compound	method	remark	ideal work of separation with unrelaxed surfaces [J m⁻²]
amorphous HfO2 with a largely disordered Y3Mg metal gate	ML-r²SCAN	a learned potential made the glass	3.92